The ML-estimated volume per atom of Ag2CuGa3Se6 at room temperature is 23.4 Å^3.